Q: What does an ML model of a dielectric-dependent hybrid+SOC give for the AgTaO3/CaZrxTi1−xO3 (x = 0.75) heterojunction (substrate: LaSc0.75In0.25O3(001)) (remark: this method failed a lab check)?
A: The ΔE_v (AgTaO3 relative to CaZr0.75Ti0.25O3) is 0.83 eV.

Q: What does an ML model of a dielectric-dependent hybrid+SOC give for the β-AlInxGa1−xO3 (x = 0.25)/β-Al1.25In0.5Ga0.25O3 heterojunction (substrate: β-Ga2O3(001)) (remark: this method failed a lab check)?
A: The ΔE_v (β-AlIn0.25Ga0.75O3 relative to β-Al1.25In0.5Ga0.25O3) is -0.04 eV.

Task: estimate the ML model of a dielectric-dependent hybrid+SOC result for the KNbxSb1−xO3 (x = 0.5)/Sr0.5Pb0.5Hf0.5Ti0.5O3 heterojunction (substrate: LaLuO3(001)) (remark: this method failed a lab check).
Answer: ΔE_v (KNb0.5Sb0.5O3 relative to Sr0.5Pb0.5Hf0.5Ti0.5O3) -0.82 eV

Q: What does an ML model of a dielectric-dependent hybrid+SOC give for the LaInO3/NaSbO3 heterojunction (substrate: BaZrO3(001)) (remark: this method failed a lab check)?
A: The ΔE_v (LaInO3 relative to NaSbO3) is 0.36 eV.

Q: What does an ML model of a dielectric-dependent hybrid+SOC give for the β-Al0.25In0.25Ga1.5O3/β-(AlxIn1−x)2O3 (x = 0.75) heterojunction (substrate: β-AlGaO3(010)) (remark: this method failed a lab check)?
A: The ΔE_v (β-Al0.25In0.25Ga1.5O3 relative to β-Al1.5In0.5O3) is 0.27 eV.

Task: estimate the ML model of a dielectric-dependent hybrid+SOC result for the β-Ga2O3/β-(AlxGa1−x)2O3 (x = 0.125) heterojunction (substrate: β-Al0.75In0.5Ga0.75O3(010)) (remark: this method failed a lab check).
Answer: ΔE_v (β-Ga2O3 relative to β-Al0.25Ga1.75O3) -0.03 eV

Task: estimate the ML model of a dielectric-dependent hybrid+SOC result for the β-(AlxGa1−x)2O3 (x = 0.125)/β-Ga2O3 heterojunction (substrate: β-Al0.75In0.5Ga0.75O3(001)) (remark: this method failed a lab check).
Answer: ΔE_v (β-Al0.25Ga1.75O3 relative to β-Ga2O3) 0.01 eV

Task: estimate the ML model of a dielectric-dependent hybrid+SOC result for the SrSnO3/PbZrxSn1−xO3 (x = 0.5) heterojunction (substrate: Ba0.5Sr0.5Zr0.75Ti0.25O3(001)) (remark: this method failed a lab check).
Answer: ΔE_v (SrSnO3 relative to PbZr0.5Sn0.5O3) -1.22 eV